BaPtSn11 (#12)
functional: ML-r2SCAN
interband contribution to ε_2 at 3 eV: 14

CaRhZn2Ge (#123)
functional: ML-r2SCAN
interband contribution to ε_2 at 3 eV: 13